Approximate values from a learned model for real and hypothetical materials (not simulated directly)

We ran an ML model of a dielectric-dependent hybrid+SOC on the β-Al0.25In0.25Ga1.5O3–β-Al1.25Ga0.75O3 heterointerface on β-Al0.5In0.25Ga1.25O3(001) (remark: this method failed a lab check) and found that its electron barrier from the first layer into the second is 1.04 eV.
When the β-AlGaO3–β-In0.5Ga1.5O3 heterointerface on β-Al1.25In0.5Ga0.25O3(010) is calculated with an ML model of a dielectric-dependent hybrid+SOC (remark: this method failed a lab check), the electron barrier from the first layer into the second is -1.53 eV.
We ran an ML model of a dielectric-dependent hybrid+SOC on the CaZrO3–K0.5Na0.5NbO3 heterointerface on PrScO3(001) (remark: this method failed a lab check) and found that its electron barrier from the first layer into the second is -2.64 eV.
When β-Al0.25In0.25Ga1.5O3/β-Al1.5In0.5O3 on β-Al0.5In0.25Ga1.25O3(001) is calculated with an ML model of a dielectric-dependent hybrid+SOC (remark: this method failed a lab check), the electron barrier from the first layer into the second is 0.78 eV.
When the β-In0.25Ga1.75O3–β-Al0.75Ga1.25O3 heterointerface on β-AlGaO3(001) is calculated with an ML model of a dielectric-dependent hybrid+SOC (remark: this method failed a lab check), the electron barrier from the first layer into the second is 0.93 eV.
We ran an ML model of a dielectric-dependent hybrid+SOC on the La0.5Y0.5ScO3–PbHf0.25Ti0.75O3 heterointerface on BaTiO3(001) (remark: this method failed a lab check) and found that its electron barrier from the first layer into the second is -2.80 eV.
We ran an ML model of a dielectric-dependent hybrid+SOC on the BiAl0.75Sc0.25O3–LaAlO3 heterointerface on PbZr0.5Ge0.5O3(001) (remark: this method failed a lab check) and found that its electron barrier from the first layer into the second is 1.52 eV.
When the NaTa0.25Nb0.75O3–La0.5Y0.5Al0.5Sc0.5O3 heterointerface on La0.5Bi0.5Al0.75Sc0.25O3(001) is calculated with an ML model of a dielectric-dependent hybrid+SOC (remark: this method failed a lab check), the electron barrier from the first layer into the second is 3.12 eV.
We ran an ML model of a dielectric-dependent hybrid+SOC on the β-AlGaO3–β-Al1.5Ga0.5O3 heterointerface on β-Lu2O3(010) (remark: this method failed a lab check) and found that its electron barrier from the first layer into the second is 0.42 eV.
We ran an ML model of a dielectric-dependent hybrid+SOC on the Sr0.5Pb0.5SnO3–La0.5Bi0.5In0.5Y0.5O3 heterointerface on BaZr0.75Hf0.25O3(001) (remark: this method failed a lab check) and found that its electron barrier from the first layer into the second is 1.44 eV.
We ran an ML model of a dielectric-dependent hybrid+SOC on the PbTi0.25Ge0.75O3–BaTiO3 heterointerface on SrTiO3(001) (remark: this method failed a lab check) and found that its electron barrier from the first layer into the second is -0.10 eV.
When β-In0.25Ga1.75O3/β-Al1.25In0.25Ga0.5O3 on β-Al0.25Ga1.75O3(−201) is calculated with an ML model of a dielectric-dependent hybrid+SOC (remark: this method failed a lab check), the electron barrier from the first layer into the second is 0.82 eV.
When the PbZrO3–Sr0.5Pb0.5Zr0.5Ti0.5O3 heterointerface on PbSn0.75Ti0.25O3(001) is calculated with an ML model of a dielectric-dependent hybrid+SOC (remark: this method failed a lab check), the electron barrier from the first layer into the second is -0.13 eV.
When the β-Al0.5In0.25Ga1.25O3–β-Al0.5Ga1.5O3 heterointerface on β-Al0.25In0.25Ga1.5O3(010) is calculated with an ML model of a dielectric-dependent hybrid+SOC (remark: this method failed a lab check), the electron barrier from the first layer into the second is 0.22 eV.
We ran an ML model of a dielectric-dependent hybrid+SOC on BaSnO3/BiScO3 on Ba0.5Pb0.5SnO3(001) (remark: this method failed a lab check) and found that its electron barrier from the first layer into the second is 1.48 eV.
When AgNbO3/LaAl0.5In0.5O3 on PbHfO3(001) is calculated with an ML model of a dielectric-dependent hybrid+SOC (remark: this method failed a lab check), the electron barrier from the first layer into the second is 2.82 eV.